ZrVAg (P4/nmm) by ML-r2SCAN => highest spin moment in any atom-centred sphere 1.65 μB
Ni2Sn (P3m1) by ML-r2SCAN => highest spin moment in any atom-centred sphere 0.32 μB
VPt2Zr (P4/mmm) by ML-r2SCAN => highest spin moment in any atom-centred sphere 1.74 μB
Pb3ZnU2O9 (P63/mmc) by ML-r2SCAN => highest spin moment in any atom-centred sphere 0.81 μB
MnNi6Si2 (C2/m) by ML-r2SCAN => highest spin moment in any atom-centred sphere 3.41 μB
VTa2 (Cmcm) by ML-r2SCAN => highest spin moment in any atom-centred sphere 1.12 μB
Mn2Rh3Au4 (C2/m) by ML-r2SCAN => highest spin moment in any atom-centred sphere 4.09 μB
Li3Ni2Al3O8 (C2/m) by ML-r²SCAN+U+rVV10 => highest spin moment in any atom-centred sphere 1.69 μB